Estimates, from a fitted model

# ML-estimated volume per atom [Å³ per atom]; ML-estimated Debye θ [kelvins]
K3LuC6N6 22, 170
SrSbF6 14.2, 280
KGa3Sb2H4O12 11.0, 430
TmVIn3 22, 240
NaH6C3O6S 10.2, 330
Sr7P4H2Se2O22 13.6, 390
K8Sb6O19 (I4/m) 15.9, 350
Eu2B5S9Cl 19.2, 300
C4F2Li8PtS2 12.7, 390
Ta2MnSe6 22, 190
NaSc(SiSe3)2 25, 210
Rb2Re0.95W0.05Cl6 28, 150
KZrAlO4 (No. 74) 13.8, 530
RbFeGe6N3O3 17.6, 310
BaSrOF4 16.5, 270
Ca2NaLaTi4O12 11.6, 600